Machine-learning estimates, not calculations

wurtzite GaN, complex of Al on the Ga site and Ti at a Ga site by estimated HSE06 (remark: shallow levels aren't counted) => thermodynamic +1/0 level above the valence band 2.85 eV
monoclinic HfO2 (P21/c), W on Hf's site next to interstitial vanadium (V, which isn't a vacancy) by estimated DFT-HSE06 (remark: shallow levels aren't counted) => (-3/-2) level relative to the valence band maximum 5.35 eV
4H-SiC, F at an interstitial site and Sn substituting for C side by side by surrogate HSE06 (remark: shallow levels aren't counted) => thermodynamic +1/0 level above the valence band 1.15 eV
α-quartz SiO2 (P3221), As-on-Si substitution adjacent to B occupying one Si site by estimated HSE06 (remark: shallow levels aren't counted) => transition level above valence band (0/-2) 5.4 eV
alpha-Al2O3 (R-3c), nearest-neighbour pair of La occupying one Al site and Fe occupying one Al site by surrogate HSE06 (remark: shallow levels aren't counted) => 0/-1 level relative to the VBM 4.3 eV